Read every value below as a machine-learned estimate of what the stated method would give, not as a calculation or measurement. Some random noise has been added.

For the binding energy (positive if they attract) (between neutral defects) for the As<sub>O</sub>-Ta<sub>i</sub> complex in sinoite (Si<sub>2</sub>N<sub>2</sub>O), the ML-predicted DFT-HSE06 value is about 4.96 eV.
Checked the ML-predicted DFT-r2SCAN interfacial dopant segregation energy for a single zinc interstitial at the Ge(001) face beneath a layer of CaSi (remark: an idealized interface) and got -2.6 eV.
Result for the (Mg_Ge–Coᵢ) defect complex in diamond-cubic Ge, ML-predicted DFT-HSE06 level, binding energy (energy cost of separating the pair) for neutral pair from neutral constituents: 1.4 eV.
For interstitial Nb next to interstitial W in BN (F-43m), we find the ML-predicted DFT-HSE06 binding energy for neutral pair from neutral constituents (positive = bound) to be 4.0 eV.
The ML-predicted r²SCAN+rVV10 result for the relaxed work of separation (impurity left on the energetically preferred surface) of a film of Mo(110) on N-terminated Ta₂N(11-21) (ε-Fe2N type) with 5.9e14 atoms/cm² of hydrogen at the interface (remark: this method has passed no lab check, and failed one on pairs that react) is about 2.9 J/m².
For the defect in diamond-cubic germanium made by adding sulfur at an interstitial site to a vacancy whose nearest neighbours include two Sn (remark: all defects neutral), the interstitial-to-cluster binding energy at the ML-predicted DFT-HSE06 level of theory is 2.7 eV.
Our ML-predicted DFT-HSE06 estimate of the binding energy Eb for neutral pair from neutral constituents (positive means attraction) for the Al-Hf pair (Al_Ga–Hfᵢ) in beta-gallium sesquioxide is 0.8 eV.
The ML-predicted DFT-r2SCAN functional places the work of separation for an overlayer of Bi(0001) on B-terminated W₂B(001) (CuAl2 type) with an amount of hydrogen equivalent to 1.57 ML at the buried interface (remark: not checked against measurements) at 0.15 J/m².
As for the Rh(111)/PtCoO₂(01-12) (delafossite type) interface with 11.6 atoms of fluorine per square nanometre (remark: this method has passed no lab check, and failed one on pairs that react), the relaxed interfacial work of separation with ML-predicted r²SCAN+rVV10 comes out at 1.2 J/m².
